Estimated by a model fitted to DFT

We ran ML-estimated HSE06 on Na replacing a Si atom paired with a missing O atom in α-quartz SiO2 and found that its binding energy with the Fermi level at mid-gap is 4.34 eV.
When Ti on C's site next to interstitial Na in cubic diamond (C) is calculated with estimated HSE06 (remark: shallow levels aren't counted), the ε(0/-1) − E_V is 5.17 eV.
We ran surrogate HSE06 on N on O's site next to a vacancy of Zr in HfZrO4 in Pc (an ordered alloy) and found that its energy released by the reaction N_O(+1) + v_Zr(-1) → N_O–v_Zr(0) is 4.45 eV.
When P on Al's site next to interstitial Al in 2H-AlN is calculated with surrogate HSE06 (remark: shallow levels aren't counted), the ε(0/-1) above the valence band maximum is 4.59 eV.
When Ta interstitial carrying total charge 0 in Y3Al5O12 in Ia-3d (garnet) is calculated with surrogate HSE06, the energy barrier for diffusion (excluding formation) is 1.14 eV.
We ran estimated HSE06 on Ge on Ga's site next to interstitial Ga in wurtzite GaN in P63mc and found that its binding energy when E_F lies at the conduction band's bottom is 0.37 eV.
When Ag occupying one Al site with the N interstitial as its nearest neighbour in α-Al2O3 is calculated with surrogate HSE06 (remark: shallow levels aren't counted), the thermodynamic -2/-3 level above the valence band is 4.72 eV.
When interstitial Fe diffusion in WSe2 in P63/mmc (bulk 2H, charge 0) is calculated with ML-estimated r2SCAN, the energy barrier for diffusion (excluding formation) is 1.06 eV.
When Sn in place of one Mg atom beside Cd on the Mg site in B1 MgO is calculated with estimated HSE06, the reaction energy gain for Cd_Mg(0) + Sn_Mg(0) → Cd_Mg–Sn_Mg(0) is 0.18 eV.
We ran estimated HSE06 on Hf on La's site next to P on La's site in rhombohedral LaAlO3 and found that its stabilization energy of the pair in Hf_La(+1) + P_La(0) → Hf_La–P_La(+1) is 0.49 eV.
We ran ML-HSE06 on a complex of Ga on the Si site and a Se atom occupying a Si site in c-Si and found that its binding energy (positive if they attract) (between neutral defects) is 1.89 eV.
We ran estimated HSE06 on the nearest-neighbour configuration of an empty N lattice site and the Cl-on-N substitution in bulk hexagonal BN (remark: shallow levels aren't counted) and found that its transition level above valence band (+2/+1) is 1.79 eV.
We ran ML-HSE06 on one Ca atom in place of a host Ga atom with H at an interstitial site as its nearest neighbour in zinc-blende GaAs and found that its binding energy (positive if they attract) (Ca_Ga(-1) + H_i(+1) → Ca_Ga–H_i(0)) is 0.79 eV.
When an As_Hf substitution next to a Zr atom occupying a Hf site in monoclinic HfO2 is calculated with estimated HSE06 (remark: shallow levels aren't counted), the ε(-1/-3) above the valence band maximum is 4.83 eV.
We ran estimated r2SCAN on interstitial vanadium diffusion in wurtzite beryllium oxide in P63mc (charge state +2) and found that its migration barrier is 1.95 eV.
When W migration by the interstitial mechanism in SiC in P63mc (4H, charge +2) is calculated with ML-estimated HSE06, the migration energy is 2.63 eV.